- Zn2Tl2Ti3CaS8O4 [P-1]: ML-HSE06 electronic permittivity 6.62
- NiSiO3 [R-3]: ML-HSE06, on the structure from r²SCAN+U electronic permittivity in HSE06 3.66